Estimated by a model fitted to DFT

Within surrogate r2SCAN, the Cl_N-V_N pair in rock-salt TiN is found to have a diffusion barrier of 3.59 eV.

Within ML-estimated r2SCAN, Cl migration by the vacancy mechanism in La2O3 (P-3m1) (hexagonal, on O's site, paired with a vacancy of O, charge -1) is found to have an energy barrier for diffusion (excluding formation) of 2.78 eV.

Within ML-HSE06, vacancy-assisted Cu on Zn sites (with V_Zn) [-1] in ZnTe (zinc-blende) is found to have a migration energy of 1.4 eV.

Sb migration by the interstitial mechanism in Al2O3 (C2/m) (θ-phase, charge +3) was studied in estimated r2SCAN, where its migration energy equals 1.36 eV.

The Fe interstitial with charge +3 in Sc2O3 (bixbyite) was studied in ML-predicted r2SCAN, where its migration barrier equals 1.62 eV.

Interstitially diffusing W with charge 0 in Si (Fd-3m) (diamond-cubic) was studied in ML-predicted r2SCAN, where its rate-limiting migration barrier equals 2.12 eV.

The +3 state of Mn on interstitial sites in rutile TiO2 was studied in surrogate r2SCAN, where its hopping barrier for long-range diffusion equals 1.04 eV.

Within ML-estimated r2SCAN, migration of interstitial scandium in SiC (P63mc) (4H, charge +1) is found to have a migration barrier of 2.48 eV.

Vacancy-mediated Be_Zr (V_Zr partner), q = -6 in monoclinic ZrO2 was studied in estimated r2SCAN, where its migration enthalpy equals 1.81 eV.

Diffusing W interstitials in the +1 charge state in GaAs (F-43m) (zinc-blende) was studied in ML-predicted r2SCAN, where its rate-limiting migration barrier equals 1.25 eV.

The N interstitial with charge +1 in Cu2O (cuprite) was studied in ML-r2SCAN, where its migration barrier equals 1.13 eV.

Within ML-r2SCAN, diffusing B interstitials carrying total charge -1 in GeO2 (rutile) is found to have an energy barrier for diffusion (excluding formation) of 1.54 eV.

Within estimated r2SCAN, interstitial Co in charge state +2 in SiGe, ordered as zinc blende (the real alloy is random) is found to have an energy barrier for diffusion (excluding formation) of 0.6 eV.

Within estimated r2SCAN, the interstitial Ru atom with charge +1 in ZnO (P63mc) (wurtzite) is found to have a long-range migration barrier of 0.83 eV.

Ta_B bound to a nearest-neighbour B vacancy carrying total charge +1 in BAs (F-43m) (zinc-blende) was studied in estimated r2SCAN, where its activation energy for migration equals 4.06 eV.

Interstitially diffusing Sc carrying total charge +3 in Si3N4 (P63/m) (β-phase) was studied in ML-estimated HSE06, where its migration barrier equals 0.37 eV.